Within an ML model of a dielectric-dependent hybrid with spin–orbit coupling, the interface of KNb<sub>0.5</sub>Sb<sub>0.5</sub>O<sub>3</sub> with NaSbO<sub>3</sub>, (001) orientation, at the in-plane lattice constant of La<sub>0.5</sub>Y<sub>0.5</sub>ScO<sub>3</sub> (remark: this method failed a lab check) is found to have a conduction band offset of the second layer with respect to the first layer of -1.75 eV. The (101) facet of iron cobalt silicide (FeCoSi<sub>2</sub>) [P2<sub>1</sub>] was studied in ML-RPBE, where its RPBE ΔE<sub>ads</sub>(*Cl) equals -0.92 eV. Within ML-r2SCAN meta-GGA, Ti<sub>6</sub>Cd<sub>9</sub>Ga<sub>6</sub>Co<sub>2</sub>Ni<sub>24</sub>(112) [P-4m2] is found to have a work function φ of 4.38 eV. Within ML-r2SCAN meta-GGA, FePd<sub>2</sub>Cu intermetallic [I4/mmm] is found to have an estimated energy gap of 0.00 eV.